Approximate values: calculated results with some random noise added.

Note on S replacing N at the interface between In₀.₂₅Ga₀.₇₅N and the GaN(0001) substrate (sheet concentration of 2.85×10¹⁴ atoms/cm²): segregation energy (from the interior of GaN) with approximate DFT-HSE06 is -0.48 eV.
Density functional theory with approximate DFT-HSE06 puts the migration barrier (along [1 -1 0]) for germanium-vacancy-assisted migration of germanium-site gallium in rutile germania (P4₂/mnm, q=-5) (remark: The guest and the vacancy have formal charges of one sign, so they may repel, and be kept together only by the definition) at 2.97 eV.
Q: What is the approximate r2SCAN (VASP, on a learned potential's structure, mesh ang: 32) segregation energy per defect for a Σ11(113) grain boundary in Cu with C in hole 1, in a 2-fold cell? A: about -0.92 eV.
We consider Ge₁₋ₓSnₓ (x = 0.0625)/Si₁₋ₓGeₓ (x = 0.40625) (substrate: Ge(001)), for which the approximate HSE06+SOC hole barrier from the first layer into the second is 0.56 eV.
Next is N on O's site next to a vacancy of Y in cubic Y2O3 (Ia-3) (remark: N_O–v_Y(-4) may not be converged), where approximate PBE0 puts the transition level above valence band (-3/-4) at 4.15 eV.
This section concerns As replacing N at the interface between AlN and the GaN(0001) substrate (sheet concentration of 0.71×10¹⁴ atoms/cm²), whose segregation energy (from the interior of GaN) in approximate DFT-r2SCAN is about 0.1 eV.
